Approximate values from a learned model for known or invented materials:

Formula & Symmetry & Theory & Remark & Result \\
\hline
CaZrBi2Sb2 & Fd-3m & ML-r2SCAN+rVV10 & - & shear modulus 20.5 GPa \\
non-crystalline TaGe (atomic ratio Ta:Ge = 89:11) & - & ML-r2SCAN+rVV10 & a learned potential made the glass & formation energy 0.08 eV/atom \\
CuZn(110) on top of α-cristobalite-structured SiO2(001) & - & ML-r2SCAN+rVV10 & this method failed a lab check & work of separation 1.56 J/m² \\
GeAsTeSe glass (atomic ratio Ge:As:Te:Se = 17:33:14:36) & - & ML-r2SCAN+D3 & a learned potential made the glass & formation energy -0.02 eV/atom \\
In0.75Al0.0625Ga0.1875As/Al0.5625Ga0.4375As0.125Sb0.875, pseudomorphic on InAs0.8125Sb0.1875(001) & - & ML-HSE06 + spin-orbit coupling & this method failed a lab check & electron barrier from the first layer into the second 1.19 eV \\
Sn(100) on top of La-terminated La2SiO5(010) & - & ML-r2SCAN+rVV10 with HSE06 band edges & - & electron barrier 2.42 eV \\
monolayer ZrS3/Ag(100) interface & - & ML-r2SCAN+rVV10 with HSE06 band edges & this method failed a lab check & electron barrier 0.09 eV \\
Cu3Al/a-ZrO2 gate stack & - & ML-r²SCAN & a learned potential made the glass; this method failed a lab check & effective work function 3.96 eV \\